# ML estimates (not calculations)

Within ML-r2SCAN+SOC, monoclinic Sr₂LiGeHN₃ (Cc) is found to have a valence-band spin-splitting constant of 0.0877 eV Å.
monoclinic Bi₂CaHfO₆ (P2₁/c) was studied in ML-r2SCAN+SOC, where its valence-band spin-splitting constant equals 0.0000 eV Å.
Within ML-r2SCAN+SOC, triclinic C₉H₉Cl₃ (P1̄) is found to have a valence-band spin-splitting constant of 0.0000 eV Å.
Cu2Pa4O11 (C2/c) was studied in ML-r2SCAN+SOC, where its valence-band spin-splitting constant equals 0.0000 eV Å.
Na2TlNbP4 (Fmm2) was studied in ML-r2SCAN+SOC, where its valence-band spin-splitting constant equals 0.1315 eV Å.
Within ML-r2SCAN+SOC, monoclinic Nd₅O₂NS₄ (C2/m) is found to have a valence-band spin-splitting constant of 0.0000 eV Å.
Within ML-r2SCAN+SOC, orthorhombic Na₂BeF₄ (Pnma) is found to have a valence-band spin-splitting constant of 0.0000 eV Å.
Sr2SiSe4 (Pnma) was studied in ML-r2SCAN+SOC, where its valence-band spin-splitting constant equals 0.0000 eV Å.